Predictions of a model fitted to DFT for known or invented materials:

ML-r2SCAN run on Fe4Al5 (I4/mmm) finished: shear modulus = 71 GPa